These calculated values have been blurred a little, so none is exact

{"formula": "HfO2", "sg": "Pca21", "case": "Ar migration by the interstitial mechanism, polar orthorhombic, charge 0", "xc": "approximate HSE06", "migration barrier along [1 0 0] [eV]": 1.85}